Machine-learning estimates, not calculations

Compound  Symmetry  Case  Theory  Remark  Result
bulk 2H-WS2  -  Si_S substitution next to an extra, interstitial F atom  ML-HSE06  -  binding energy of the complex formed via Si_S(-1) + F_i(-1) → Si_S–F_i(-2) -0.14 eV
monoclinic HfO2  P21/c  complex of titanium at a hafnium site and a Ni_i interstitial  ML-estimated HSE06  -  binding energy (positive if they attract) (Ti_Hf(-2) + Ni_i(0) → Ti_Hf–Ni_i(-2)) 0.66 eV
alpha-quartz SiO2  -  nearest-neighbour configuration of a single K interstitial and Sn on the Si sublattice  estimated HSE06  -  binding energy with the Fermi level at the conduction band's bottom 1.86 eV
cubic BN  -  Ti substituting for B paired with K at a site normally held by B at nearest-neighbour distance  surrogate HSE06  shallow levels aren't counted  +2/+1 ionization level above the VBM 0.05 eV
cuprite (Cu2O)  -  B on Cu's site next to Sn on Cu's site  ML-HSE06  -  pair binding energy (B_Cu(+1) + Sn_Cu(+1) → B_Cu–Sn_Cu(+2)) -0.16 eV
4H-SiC  -  Co at a site normally held by C directly beside the Ti-on-Si substitution  ML-estimated HSE06  -  pair binding energy (Co_C(0) + Ti_Si(0) → Co_C–Ti_Si(0)) 0.87 eV
wurtzite GaN  P63mc  Be on Ga's site next to Y on Ga's site  estimated HSE06  -  neutral binding energy 0.36 eV
quartz-type GeO2  -  Zn_Ge-H_i pair  estimated HSE06  shallow levels aren't counted  ε(+1/0) referenced to the valence band edge 1.21 eV